Q: What does ML-r2SCAN+rVV10 give for a-In₀.₄₃Ga₀.₃₂Sn₀.₁₃Zn₀.₁₂O₁.₅₀₅ (remark: a learned potential made the glass)?
A: The Young modulus is 112 GPa.

Task: estimate the ML-r2SCAN+rVV10 result for a-Hf₀.₄₃Si₀.₂₈Al₀.₂La₀.₀₉OxNy (N/(N+O) = 0.13) (remark: a learned potential made the glass).
Answer: Young modulus 123 GPa

Task: estimate the ML-r2SCAN+rVV10 result for a-Zn₀.₆₉Ta₀.₃₁O₁.₄₆₅ (remark: a learned potential made the glass).
Answer: Young modulus 91 GPa

Task: estimate the ML-r2SCAN+rVV10 result for a-Si₀.₅₆Y₀.₂₃Al₀.₂₁OxNy (N/(N+O) = 0.14) (remark: a learned potential made the glass).
Answer: Young modulus 106 GPa

Task: estimate the ML-r2SCAN+rVV10 result for a-Ga₁₂Sb₁₃Se₇₀Te₅ (remark: a learned potential made the glass).
Answer: Young modulus 19.7 GPa

Task: estimate the ML-r2SCAN+rVV10 result for a-B₀.₆₁Bi₀.₃Ta₀.₀₉O₁.₅₉ (remark: a learned potential made the glass).
Answer: Young modulus 50.7 GPa

Task: estimate the ML-r2SCAN+rVV10 result for a-La₀.₇₃Zr₀.₁₉Si₀.₀₈O₁.₆₃₅ (remark: a learned potential made the glass).
Answer: Young modulus 87 GPa

Task: estimate the ML-r2SCAN result for Li₄Ni₉₄Si₂ metallic glass (remark: a learned potential made the glass; the modulus is about 15% above a fully relaxed glass's).
Answer: Young modulus 125 GPa

Task: estimate the ML-r2SCAN+rVV10 result for a-As₄Se₁₇Te₇₉ (remark: a learned potential made the glass).
Answer: Young modulus 18.2 GPa

Q: What does ML-r2SCAN+rVV10 give for a-Al₀.₆₃B₀.₂₈Si₀.₀₉OxNy (N/(N+O) = 0.05) (remark: a learned potential made the glass)?
A: The Young modulus is 118 GPa.

Q: What does ML-r2SCAN+rVV10 give for amorphous Ta62Si20Zr18 oxide (remark: a learned potential made the glass)?
A: The Young modulus is 88 GPa.

Q: What does ML-r2SCAN give for Co₆₂Cr₆Hf₃₂ metallic glass (remark: a learned potential made the glass; the modulus is about 15% above a fully relaxed glass's)?
A: The Young modulus is 127 GPa.